Task: estimate the ML-HSE06 hybrid DFT result for a Mg atom occupying an In lattice site (Mg_In) in cubic In7AlAs8 in F-43m, cubic (remark: further charges may be stable).
Answer: transition level ε(0/1-) measured from the VBM 0.0 eV

Task: estimate the ML-r²SCAN+rVV10 result for a-Hf0.42La0.41Te0.17O1.8 (remark: a learned potential made the glass).
Answer: gravimetric density 7.2 g cm⁻³

Task: estimate the ML-r²SCAN+rVV10 result for monolayer MoSSe (S side down) on Pb(100).
Answer: energy per unit area to separate the interface into unrelaxed slabs 0.4 J/m2

Task: estimate the ML-r²SCAN+rVV10 result for a-Zr0.97Sc0.03Ox (remark: a learned potential made the glass).
Answer: E_form -3.7 eV atom⁻¹